Estimates, from a fitted model

For each compound: ML-estimated fundamental band gap [electron-volts]; ML-estimated atomic volume [Å³]
CuGaS1.82Se0.18 (I-42d): 2.34 18.97
Fe2O2(SeO3): 2.27 12.44
Mg2ScSbO6: 4.66 10.91
Fe0.5Ru0.5AsS: 0.52 15.29
ZnIn2Se3.6O0.4: 1.81 25.7
Cs4SbAs3Se7: 1.60 35.0
SrAgSe3Bi: 0.90 26.8
BaBeGe2As4: 0.98 23.7
CsIn0.23W1.77O6: 3.45 15.93
Eu2Te(NBr)2 (C2/m, monoclinic): 1.44 23.8
Ca0.36Zn0.64O: 3.99 13.14
In1.52Ga0.48HgSe4: 1.55 27.3
CsPb0.92Sn0.08I3 (P63/mmc, hexagonal): 1.72 46.2
FeGdN3: 0.90 11.67
Cs2Pd0.02Pt0.98Br6: 1.78 33.6
AgGa0.89Pd0.11Se2: 1.57 24.2